TaMnCoAl [F-43m]; ML-HSE06; high-frequency relative permittivity 23.2